Estimated by a model fitted to DFT

Calculations on a nearest-neighbor pair of tellurium in place of one oxygen atom and hafnium in place of one zirconium atom in monoclinic ZrO2 with estimated HSE06 (remark: shallow levels aren't counted) yield a +4/+2 level relative to the VBM of 1.17 eV.
With surrogate HSE06, we obtain for Ba on Hf's site next to interstitial vanadium (V, which isn't a vacancy) in monoclinic HfO2 [P21/c] a binding energy (positive if they attract) (Ba_Hf(-2) + vanadium_i(0) → Ba_Hf–vanadium_i(-2)) of 0.44 eV.